# Output of a DFT surrogate (not first-principles results)

With ML-DFT (r2SCAN), we obtain for the a-SiO₂/a-HfO₂ heterostructure with a ternary oxide interlayer of 75 cation% Sn and 25 cation% Ba (remark: a learned potential made the glass; this method failed a lab check; the HfO2 is largely crystalline) a threshold shift of -0.442 V.
With an ML model of the study of a defect (r²SCAN, against HSE06's band edges), we obtain for Zr substituting for Sc (ZrSc) in Sc₂Se₃ (scandium sesquiselenide) (space group Fddd, No. 70) (remark: further charges may be stable) a defect's formation energy in mid-gap, under the growth that favours it of -0.47 eV.
Calculations on the (111) surface plane of NbCo₃ intermetallic (space group Pm-3m, No. 221) with ML-DFT (r2SCAN) yield a work function of 4.83 eV.
With ML-DFT (r2SCAN), we obtain for Mn₃W on an a-HfSiO₄ substrate (remark: a learned potential made the glass; this method failed a lab check) an effective work function of 4.30 eV.
With ML-DFT (r2SCAN), we obtain for Cd3Mo on amorphous HfO2 with 7 O/nm² between them (remark: a learned potential made the glass) a unrelaxed work of separation of 2.77 J/m².
With ML-DD-RSH-CAM, we obtain for Y on Ca's site in Ca3TeO6 (space group R-3) (remark: further charges may be stable) a transition level above valence band (+1/0) of 6.13 eV.
With ML-DFT (r2SCAN), we obtain for CaGeO₄Zn (space group Pnma, No. 62) a mean linear thermal expansion at 300 K of 9.0 ppm/K.
Calculations on SrCO₃(001) (Pnma) with a Zr₂Ni(211) (I4/mcm) overlayer with ML-r²SCAN+rVV10 with HSE06 band edges (remark: this method failed a lab check) yield an electron barrier of 1.10 eV.